# Approximate values from a learned model for materials that may not exist (not simulated directly)

With ML-r2SCAN+U, we obtain for tetragonal CeHfO7YZr [#84] an electron density-of-states effective mass of 3 mₑ.
Calculations on monoclinic GeLa2Te4 [#12] with ML-r2SCAN+rVV10 yield an electron density-of-states effective mass of 0.8 mₑ.
With ML-r2SCAN+rVV10, we obtain for trigonal AgCl6NaNp [#163] an electron density-of-states effective mass of 19 mₑ.
With ML-r2SCAN, we obtain for monoclinic As4O19Ra3U2 [#15] an electron density-of-states effective mass of 31 mₑ.
With ML-r2SCAN, we obtain for Bi3TiF13 [P-1] an electron density-of-states effective mass of 16 mₑ.
With ML-r2SCAN, we obtain for orthorhombic H5K3Ni [#63] an electron density-of-states effective mass of 1.6 mₑ.
With ML-r2SCAN+rVV10, we obtain for orthorhombic CrH10O3SeSi12 [#62] an electron density-of-states effective mass of 3 mₑ.
Calculations on triclinic Al3Bi5Ca8O20 [#1] with ML-r2SCAN+U yield an electron density-of-states effective mass of 1.3 mₑ.